Estimated by a model fitted to DFT

compound	symmetry	case	theory	result
ZrO2	P21/c	interstitial Al diffusion, monoclinic, charge +1	ML-estimated r2SCAN	hopping barrier for long-range diffusion 2.35 eV
SiC	P63mc	interstitial Cu atom in the 0 charge state, 4H	ML-r2SCAN	rate-limiting migration barrier 0.89 eV
O1 Sn1	P4/nmm	interstitial vanadium diffusion, tetragonal, 3+ charge state	estimated r2SCAN meta-GGA	migration barrier 0.93 eV
ZnSe	-	Zn-site Cu with an adjacent Zn vacancy in the -3 charge state, zinc-blende	ML-HSE06	migration barrier 1.38 eV
CaF2	Fm-3m	migration of interstitial gold, fluorite-type, charge +3	ML-predicted r2SCAN	diffusion barrier 2.19 eV
rutile TiO2	-	interstitial Fe atoms [+2]	estimated r2SCAN	migration barrier 0.95 eV
zinc-blende AlAs	-	interstitial P in the -1 charge state	estimated r2SCAN	long-range migration barrier 0.94 eV
Ge	Fd-3m	diffusing Ta interstitials with charge +3, diamond-cubic	ML-HSE06	migration barrier 1.47 eV
rutile GeO2	-	Fe_i(+2)	ML-estimated r2SCAN	activation energy for migration 1.12 eV
orthorhombic Si2N2O	-	mobile interstitial Nb, q = +3	surrogate r2SCAN	activation energy for migration 1.16 eV
BeO	-	0 state of the S interstitial, wurtzite	surrogate HSE06	activation energy for migration 1.57 eV
SiO2	P3221	Ga interstitial in charge state +1, α-quartz	surrogate HSE06	migration barrier 0.28 eV
MgO	Fm-3m	interstitial Br diffusion, rock-salt, charge +3	ML-predicted HSE06	activation energy for migration 2.43 eV
rhombohedral YOF	-	vanadium interstitial migration, net charge 0	ML-r2SCAN	migration barrier 1.72 eV
Ga2O3	-	I substituting O and migrating via a O vacancy, q = +3, β-phase	ML-HSE06	migration barrier 2.4 eV
Si3N4	P63/m	P_N with a neighbouring V_N in the -1 charge state, β-phase	surrogate r2SCAN	long-range migration barrier 4.81 eV
bixbyite yttria	-	vanadium diffusing interstitially, q=+1	ML-DFT (r2SCAN)	migration barrier 1.42 eV
ZrSiO4	I41/amd	C migration by the interstitial mechanism, zircon-type, charge +4	ML-predicted r2SCAN	rate-limiting migration barrier 1.87 eV
rhombohedral LiTaO3	-	interstitial B atoms in the +1 charge state	ML-predicted HSE06	migration enthalpy 1.14 eV
HfO2	Pca21	+2 state of Fe_i, polar orthorhombic	surrogate r2SCAN	migration energy 2.58 eV
Cu2O	Pn-3m	B interstitial [+3], cuprite	estimated HSE06	hopping barrier for long-range diffusion 1.05 eV